A fitted model's guesses for known or invented materials (not simulated directly):

ML-PBEsol run on V2TcFe (space group #86), (111) facet finished: work function φ = 4.25 eV
ML-r2SCAN run on Ba2Ga3Ge (space group #69), (011) facet finished: work function φ = 2.63 eV